Estimated by a model fitted to DFT

| Compound | Theory | Remark | Work of separation [J/m²] |
|---|---|---|---|
| orthorhombic Ru₅Si₃(100) deposited on L-Mg₂NF(100) | estimated r²SCAN+rVV10 | this method failed a lab check: work of separation | 2.29 |
| tetragonal Sn(100) deposited on hexagonal ScB₂(0001) | estimated r²SCAN+rVV10 | - | 2.57 |
| cubic AgBr(110) deposited on cubic NaBr(110) | estimated r²SCAN+rVV10 | - | 0.81 |
| hexagonal Sc₅Si₃(0001) deposited on hexagonal TaSi₂(0001) | estimated r²SCAN+rVV10 | - | 3.13 |
| A15 Nb₃Te(111) deposited on tetragonal HfO₂(101) | estimated r²SCAN+rVV10 | this method failed a lab check: work of separation | 1.98 |
| tetragonal SrHBr(001) deposited on rhombohedral InSe(0001) | estimated r²SCAN+rVV10 | - | 0.17 |
| CuPd(110) bonded to Ta-terminated ε-Fe2N-structured Ta₂N(0001) | estimated r²SCAN+rVV10 | this method has passed no lab check, and failed one on pairs that react | 5.05 |